Cu2V2O7 (space group P21/c, #14), at 300 K by ML-r2SCAN+U => median lifetime (heat carriers) 7 ps
AlSb3P4 (space group P-43m, #215), at 300 K by ML-DFT-r2SCAN => median lifetime (heat carriers) 44 ps
Zr2WPdSb2 (space group I-42d), at 300 K by ML-DFT-r2SCAN => median lifetime (heat carriers) 22 ps
Ca2BeSb2 (space group I-42d, #122), at 300 K by ML-r2SCAN+rVV10 => median lifetime (heat carriers) 11 ps
MoV2Se6 (space group C222, #21), at 300 K by ML-DFT-r2SCAN => median lifetime (heat carriers) 27 ps
InGa2CrS6 (space group C2/c), at 300 K by ML-DFT-r2SCAN => median lifetime (heat carriers) 28 ps
Rb6Zr2Ge3Se13 (space group P3, #143), at 300 K by ML-r2SCAN+rVV10 => median lifetime (heat carriers) 8 ps
CsMo2O6 (space group R-3, #148), at 300 K by ML-r2SCAN+U => median lifetime (heat carriers) 6 ps
Co2(TeO3)F2 (space group Pnma, #62), at 300 K by ML-r2SCAN+U => median lifetime (heat carriers) 10 ps
LiHfAgTeSeS (space group P-1), at 300 K by ML-DFT-r2SCAN => median lifetime (heat carriers) 16 ps
Ca2AlTaO6 (space group I4/m, #87), at 300 K by ML-DFT-r2SCAN => median lifetime (heat carriers) 2.6 ps
KCu2F5 (space group Imma, #74), at 300 K by ML-r2SCAN+U+rVV10 => median lifetime (heat carriers) 1.3 ps